Surrogate-model predictions

Formula & Method & Remark & Work of separation W$_{sep}$ [J m⁻²] \\
\hline
Cmcm YGe3(010) on I4/mmm Y2BiO2(103) & surrogate r2SCAN+rVV10 & - & 1.7 \\
VC (110)–NiAl (110) interface & surrogate r2SCAN+rVV10 & this method has passed no lab check, and failed one on pairs that react & 3.8 \\
Fd-3m YNi2(111) on Pm-3m TiRe(111) & surrogate r2SCAN+rVV10 & - & 3.8 \\
hexagonal Hf (10$\bar{1}$1)/orthorhombic SrCaSi (001) & surrogate r2SCAN+rVV10 & this method failed a lab check: work of separation & 1.8 \\
P6/mmm YSi2(10-11) on P63/mmc Co(10-10) & surrogate r2SCAN+rVV10 & - & 3.2 \\
hexagonal YSi$_{2}$ (11$\bar{2}$0)/hexagonal Nb$_{3}$Se$_{4}$ (10$\bar{1}$0) & surrogate r2SCAN+rVV10 & - & 1.3 \\
P-3m1 Zr5Te6(11-20) on Fm-3m Ca(111) & surrogate r2SCAN+rVV10 & - & 1.5 \\
tetragonal ZrSiS (001)/cubic PdCu$_{3}$ (110) & surrogate r2SCAN+rVV10 & - & 1.7 \\
tetragonal TaRu (101)/hexagonal NbN (10$\bar{1}$2) & surrogate r2SCAN+rVV10 & - & 4.3 \\
Co2Si-type Ni$_{2}$Ge (100)/orthorhombic Ba$_{2}$ZnSb$_{2}$ (011) & surrogate r2SCAN+rVV10 & this method failed a lab check: work of separation & 1.6 \\
P63mc AlN(10-10) on Fm-3m Rb2O(100) & surrogate r2SCAN+rVV10 & - & 0.4 \\
tetragonal Nb$_{3}$B$_{2}$ (110)/D03 LaMg$_{3}$ (110) & surrogate r2SCAN+rVV10 & - & 3.2 \\
body-centered cubic Na (110)/orthorhombic inverse perovskite Sr$_{3}$SiO (010) & surrogate r2SCAN+rVV10 & this method failed a lab check: work of separation & 0.6 \\
OsO$_{2}$ (110)–La (111) interface & surrogate r2SCAN+rVV10 & this method has passed no lab check, and failed one on pairs that react & 4.4 \\
P63/mmc CuS(0001) on Pbca ZnSb(001) & surrogate r2SCAN+rVV10 & this method failed a lab check: work of separation & 0.8 \\
Fm-3m KCl(100) on P42/mnm MgF2(100) & surrogate r2SCAN+rVV10 & - & 0.3 \\
Pm-3m HfRu(100) on Fd-3m Ge(100) & surrogate r2SCAN+rVV10 & this method failed a lab check: work of separation & 3.6 \\
monoclinic SrBiO$_{3}$ (10$\bar{1}$)/hexagonal MoS$_{2}$ (0001) & surrogate r2SCAN+rVV10 & - & 0.4 \\
hexagonal Hf$_{5}$Ge$_{3}$ (10$\bar{1}$1)/trigonal CaI$_{2}$ (0001) & surrogate r2SCAN+rVV10 & this method failed a lab check: work of separation & 0.3 \\
tetragonal CaHI (001)/hexagonal LaSeF (10$\bar{1}$0) & surrogate r2SCAN+rVV10 & - & 0.4 \\
cubic CoSi$_{2}$ (111)/orthorhombic Sr$_{2}$Sn (001) & surrogate r2SCAN+rVV10 & this method failed a lab check: work of separation & 1.6 \\
hexagonal NiAs (10$\bar{1}$1)/H-phase Ti$_{2}$AlN (0001) & surrogate r2SCAN+rVV10 & - & 4.5 \\
cubic MgSe (100)/perovskite KTaO$_{3}$ (110) & surrogate r2SCAN+rVV10 & - & 0.9 \\
CaF2-type NiSi$_{2}$ (111)/orthorhombic Ta$_{5}$B$_{6}$ (010) & surrogate r2SCAN+rVV10 & - & 3.4 \\
cubic SrS (100)/cubic NaCl (100) & surrogate r2SCAN+rVV10 & - & 0.3 \\
tetragonal TaTe$_{4}$ (110)/tetragonal SnO$_{2}$ (110) & surrogate r2SCAN+rVV10 & this method failed a lab check: work of separation & 0.4 \\
B2 ThTe (110)/cubic AlSb (110) & surrogate r2SCAN+rVV10 & this method failed a lab check: work of separation & 1.1 \\
body-centered cubic Nb (100)/orthorhombic CdP$_{2}$ (100) & surrogate r2SCAN+rVV10 & this method failed a lab check: work of separation & 3.1 \\
Cmc21 MoP2(111) on Fm-3m Pt(100) & surrogate r2SCAN+rVV10 & - & 3.9 \\
CsCl-type HoRh (111)/matlockite-type NdOCl (001) & surrogate r2SCAN+rVV10 & this method failed a lab check: work of separation & 0.8 \\
orthorhombic SrCaGe (100)/orthorhombic RuGa$_{2}$ (010) & surrogate r2SCAN+rVV10 & - & 1.7 \\
tetragonal Ir$_{3}$Si (101)/trigonal ZrTe$_{2}$ (0001) & surrogate r2SCAN+rVV10 & - & 1.1 \\